{"formula": "C5H9N3S", "sg": "P-1", "xc": "ML-HSE06 hybrid DFT", "estimated energy band gap [eV]": 4.11}